Surrogate-model predictions

The V_F-Mn_i pair in CaF2 (Fm-3m) was studied in ML-HSE06, where its binding energy for v_F(0) + Mn_i(-1) → v_F–Mn_i(-1) equals 1.01 eV.
The N_P substitutional defect as a nearest neighbour of a single Nb atom replacing In in zinc-blende InP was studied in ML-predicted HSE06, where its fixed-charge binding energy for N_P(0) + Nb_In(+1) → N_P–Nb_In(+1) equals 0.14 eV.